ML estimates for known or invented materials (not calculations).

ML-r2SCAN+rVV10 run on La2Ni2GeSb3 [Pnma] finished: Young's modulus (Y) = 112 GPa
ML-DFT (r2SCAN) run on HfV2Au6 [Immm] finished: Young's modulus (Y) = 136 GPa
ML-DFT (r2SCAN) run on MgTiB3 [P4/mmm] finished: Young's modulus (Y) = 334 GPa
ML-DFT (r2SCAN) run on Y5In2Si [Pbam] finished: Young's modulus (Y) = 85 GPa
ML-r2SCAN+rVV10 run on Mg3SbN [P63/mmc] finished: Young's modulus (Y) = 117 GPa
ML-DFT (r2SCAN) run on LuCuGaO4 [C2/m] finished: Young's modulus (Y) = 161 GPa
ML-r2SCAN+rVV10 run on AgFe3Al4Te8 [P1] finished: Young's modulus (Y) = 48.1 GPa
ML-r2SCAN+U+rVV10 run on Nd2LuAl3O9 [C2/c] finished: Young's modulus (Y) = 268 GPa
ML-DFT (r2SCAN) run on Fe8In3Pt [I4/mmm] finished: Young's modulus (Y) = 112 GPa
ML-DFT (r2SCAN) run on HfNbCo2 [P4/mmm] finished: Young's modulus (Y) = 194 GPa
ML-r2SCAN+rVV10 run on K2SmP2S7 [C2] finished: Young's modulus (Y) = 25.5 GPa
ML-DFT (r2SCAN) run on Ni9Si5 [R32] finished: Young's modulus (Y) = 188 GPa
ML-DFT (r2SCAN) run on MgZnP4 [C2/c] finished: Young's modulus (Y) = 86 GPa
ML-DFT (r2SCAN) run on La2Ag2In [Cmmm] finished: Young's modulus (Y) = 53 GPa
ML-DFT (r2SCAN) run on Y4MgBr [C2/m] finished: Young's modulus (Y) = 61 GPa
ML-DFT (r2SCAN) run on KPtY [P63/mmc] finished: Young's modulus (Y) = 23.4 GPa